Predictions of a model fitted to DFT for known or invented materials:

Crystal; Theory; Remark; Mass density [g cm⁻³]
amorphous Ti68Ta25Zr7 oxide; ML-r2SCAN+rVV10; a learned potential made the glass; 5.25
amorphous La51Ga49 oxide; ML-r2SCAN+rVV10; a learned potential made the glass; 5.76
amorphous Sn11Ta78S11; ML-r2SCAN+rVV10; a learned potential made the glass; 14.34
a-GeO2-SrO-TeO2 (40 mol% SrO and 15 mol% TeO2, balance GeO2); ML-r2SCAN+rVV10; a learned potential made the glass; 4.65
a-ZrO2-Ta2O5-TiO2 (25.8 mol% Ta2O5 and 16.4 mol% TiO2, balance ZrO2); ML-r2SCAN+rVV10; a learned potential made the glass; 6.40
a-In2O3-GeO2-ZrO2 (29.6 mol% GeO2 and 22.2 mol% ZrO2, balance In2O3); ML-r2SCAN+rVV10; a learned potential made the glass; 6.17
a-La0.96Al0.04O1.5; ML-r2SCAN+rVV10; a learned potential made the glass; 6.13
amorphous Fe65B35 oxide; ML-r2SCAN+rVV10; a learned potential made the glass; 3.99
a-Y2O3-TiO2-B2O3-Al2O3 (31.9 mol% TiO2, 14.3 mol% B2O3 and 12.6 mol% Al2O3, balance Y2O3); ML-r2SCAN+rVV10; a learned potential made the glass; 4.33
amorphous Ni79Al13Ta8; ML-r²SCAN; a learned potential made the glass; 9.29
a-Ge61Te19Sb13Sn7; ML-r2SCAN+rVV10; a learned potential made the glass; 5.62
a-Si0.9Zr0.1O1.11N0.6; ML-r2SCAN+rVV10; a learned potential made the glass; 2.88
amorphous Fe75Si19C6 alloy; ML-r²SCAN; a learned potential made the glass; 6.95
amorphous Co65La35 oxide; ML-r2SCAN+rVV10; a learned potential made the glass; 6.01
a-Te55Se30Sb15; ML-r2SCAN+rVV10; a learned potential made the glass; 5.51
amorphous Ge45In32Ga19Sb4 oxide; ML-r2SCAN+rVV10; a learned potential made the glass; 5.41